| formula | symmetry | system | theory | remark | result |
|---|---|---|---|---|---|
| Sc2BiInS6 | Ibca, no. 73 | - | ML-DFT-r2SCAN | - | modulus of elasticity in shear 31.2 GPa |
| Ru3Ba4 | Pnma, no. 62 | single Ru ↔ Ba site swap, charge: 0 | ML-DFT-r2SCAN | - | total energy change on exchanging the positions of two nearby atoms 3.48 eV |
| ReZrNi | Fmmm | - | ML-DFT-r2SCAN | - | bulk elastic modulus 219 GPa |
| amorphous Fe70P17B13 | - | - | ML-DFT-r2SCAN | a learned potential made the glass | ΔE_f -0.10 eV per atom |
| Mg8Ti8Co8Ir7Au | Cm | - | ML-DFT-r2SCAN | - | modulus of elasticity in shear 80 GPa |
| C11H15NO3 | P-1, no. 2 | - | ML-r²SCAN+rVV10 | - | formation energy per atom -0.27 eV per atom |
| solid solution of bromine in cobalt at a temperature of 500 K | - | - | ML-DFT-r2SCAN | - | GB segregation free energy -1.24 eV |
| ordered Ga0.5Al0.5As | R3m, no. 160 | Cr incorporated on the Ga sublattice (CrGa) | ML-DD-RSH-CAM | further charges may be stable | acceptor level (0/−1) above E_v 0.85 eV |
| ML ZrS2 on a Pt3Sn(111) electrode | - | - | ML-r²SCAN+rVV10 with HSE06 band edges | this method failed a lab check | n-type Schottky barrier height 0.47 eV |
| HfTa2Be4Si3 | P2/m, no. 10 | - | ML-DFT-r2SCAN | - | modulus of elasticity in shear 131 GPa |
| ordered Sn0.25Ge0.75Se | R3m, no. 160 | - | ML-r²SCAN+rVV10 and HSE06 | - | electronic part of the relative permittivity (ε_el) 18.0 |
| BiZnO2Br | P4mm | (101) surface | ML-DFT-r2SCAN | - | specific surface energy 0.55 J m⁻² |